crystal & space group & functional & ε2 at 0.5 eV excluding the intraband (Drude) term \\
\hline
ClCuLaPd & Pm & ML-r2SCAN meta-GGA & 20 \\
Ga2TeY4 & I4/mmm & ML-r2SCAN meta-GGA & 33 \\
Fe3Ni8Zn & R3m & ML-r2SCAN meta-GGA & 78 \\
Pd3PtSr4 & Pmm2 & ML-r2SCAN meta-GGA & 41 \\